Estimates, from a fitted model

For each compound: ML-estimated refraction index; ML-estimated hardness [gigapascals]; ML-estimated band gap energy [eV]
CaGeN$_2$ is 2.23 10.1 3.71
AgAs$_2$C$_2$Rb is 2.09 2.20 2.67
Be$_3$Rb$_2$S$_4$ is 1.98 2.30 4.31
BiClH$_4$K$_2$S$_4$ is 2.04 0.74 2.34
Ag$_3$SSc$_3$Se$_6$Zn is 3.01 1.96 1.28
GdO$_8$Ta$_2$Tl (C2/c, monoclinic) is 2.18 6.1 3.88
Mn$_{0.98}$Fe$_{0.01}$Sn$_{0.97}$Sc$_{0.036}$Lu$_{0.004}$B$_2$O$_6$ is 1.83 6.4 3.44
CuF4Ag2 is 1.77 1.56 2.69
K$_2$Mn$_2$O$_{12}$Se$_3$ (P2$_1$3, cubic) is 1.68 2.65 3.03
CaO$_7$Si$_2$Te is 1.74 6.5 4.89
rubidium phosphate is 1.55 1.76 5.87
Rb3FeC6O6 is 1.64 2.92 3.08
C$_2$MgO$_6$Rb$_2$ is 1.60 3.29 6.53
BaGeHfO$_5$ is 1.85 6.5 5.00
ZnCsCl<sub>3</sub> (P6<sub>3</sub>/mmc, #194) is 1.63 0.73 6.37
AsKO$_5$Sn is 1.70 4.02 3.95
Cu$_{1.88}$Mn$_{0.74}$Fe$_{0.38}$B$_{0.3}$Al$_{0.7}$O$_5$ is 2.39 8.4 1.58
Lu$_6$O$_{12}$W is 2.06 10.1 3.62
H$_2$O$_{12}$S$_3$Sr$_2$ is 1.59 1.99 7.86
NiO$_8$P$_2$Zn$_2$ is 1.70 6.4 4.72
Na0.36Mn0.01Fe1.05Ge0.96H5.64O6 is 1.69 2.48 3.08
Br$_4$HgTl$_2$ is 2.17 0.320 2.83
As$_3$Cl$_2$O$_{13}$Rb$_3$Sb$_2$ is 1.65 2.05 4.09
Br$_6$H$_8$N$_2$Se is 1.94 0.60 2.50
K$_{0.15}$Cs$_{0.85}$MnF$_3$ (Pm$\bar{3}$m, cubic) is 1.51 1.61 7.18
GaO$_4$SrY (I4/mmm, tetragonal) is 1.95 7.7 5.06
CaH$_{12}$I$_2$O$_6$ is 1.63 0.88 4.46
Br$_6$H$_8$O$_2$Te is 1.87 0.63 2.85
BrFeTe is 3.16 1.62 1.22
CsHo(WO4)2 is 2.05 4.80 4.11
CsBiTiO4 is 2.01 3.29 3.34
O$_5$TeTi (C2/c, monoclinic) is 2.18 8.6 3.22